Surrogate-model predictions

According to estimated r²SCAN+rVV10, P63/mmc Ti(0001) on Fd-3m Pd13Te3(111) has a work per unit area to separate the interface into two free surfaces of 4.6 J/m².
At the estimated r²SCAN+rVV10 level, Pm-3m Ni3Si(111) on P63/mmc Sr(10-10) shows a work per unit area to separate the interface into two free surfaces of 2.3 J/m².